Surrogate-model predictions

face-centered cubic Pt(111) grown on hexagonal perovskite Ba5Ta4O15(0001)
functional: ML-predicted r2SCAN+rVV10
remark: this method failed a lab check: work of separation
work of separation per unit area: 0.71 J/m2

C2/m Pt3Si(11-1) on Fd-3m LaPt2(111)
functional: ML-predicted r2SCAN+rVV10
work of separation per unit area: 3.65 J/m2

Pnma PdSi(011) on Pm-3m TbZn(100)
functional: ML-predicted r2SCAN+rVV10
work of separation per unit area: 3.28 J/m2

body-centered cubic W(111) grown on hexagonal Sc5Si3(0001)
functional: ML-predicted r2SCAN+rVV10
work of separation per unit area: 4.55 J/m2

C15 PrPt2(110) grown on rhombohedral KPrO2(10-14)
functional: ML-predicted r2SCAN+rVV10
remark: this method failed a lab check: work of separation
work of separation per unit area: 1.1 J/m2

1T-PtTe2(0001) grown on cubic GaP(110)
functional: ML-predicted r2SCAN+rVV10
remark: this method failed a lab check: work of separation
work of separation per unit area: 0.34 J/m2

cubic ZrC(100) grown on tetragonal BaSe3(001)
functional: ML-predicted r2SCAN+rVV10
remark: this method failed a lab check: work of separation
work of separation per unit area: 1.08 J/m2

orthorhombic WP2(010) grown on cubic TmMg(110)
functional: ML-predicted r2SCAN+rVV10
work of separation per unit area: 3.14 J/m2

face-centered cubic Th(111) grown on hexagonal CaAgAs(10-10)
functional: ML-predicted r2SCAN+rVV10
remark: this method failed a lab check: work of separation
work of separation per unit area: 2.12 J/m2

cubic TiRu(100) grown on hexagonal Hf(10-10)
functional: ML-predicted r2SCAN+rVV10
work of separation per unit area: 5.33 J/m2

P213 CoSi(100) on R-3m Ti5Al2C3(0001)
functional: ML-predicted r2SCAN+rVV10
work of separation per unit area: 4.52 J/m2

interface between Co(0001) and Sr-terminated cubic perovskite-type SrMoO3(001)
functional: ML-predicted r2SCAN+rVV10
remark: this method has passed no lab check, and failed one on pairs that react
interface separation energy: 1.45 J/m2

cubic LiZn(110) grown on orthorhombic Pd3B(010)
functional: ML-predicted r2SCAN+rVV10
work of separation per unit area: 3.01 J/m2

R-3 CrGeTe3(0001) on R-3m RbDyO2(0001)
functional: ML-predicted r2SCAN+rVV10
work of separation per unit area: 0.29 J/m2

tetragonal MoO2(001) grown on orthorhombic HfSi2(010)
functional: ML-predicted r2SCAN+rVV10
work of separation per unit area: 2.81 J/m2

P6222 NbSi2(0001) on Fdd2 PdF4(010)
functional: ML-predicted r2SCAN+rVV10
remark: this method failed a lab check: work of separation
work of separation per unit area: 5.15 J/m2